| Compound | Space group | Theory | Shear modulus [GPa] |
|---|---|---|---|
| Ba2LaAlGe3PbS9 | P2/c | ML-r2SCAN+rVV10 | 21.5 |